Compound  Method  Remark  Ideal work of separation [J m⁻²]
MoSi-terminated A15-type Mo3Si(001) covered by Nb(110)  ML-r²SCAN+rVV10  this method failed a lab check  4.5
orthorhombic perovskite-type CaTiO3(001) covered by Bi(0001)  ML-r²SCAN+rVV10  this method failed a lab check  0.3
C40-type VSi2(11−21) covered by Sb(0001)  ML-r²SCAN+rVV10  this method failed a lab check  1.0
TiSi2(001) (C49 type) covered by Rh(111)  ML-r²SCAN+rVV10  this method failed a lab check  5.1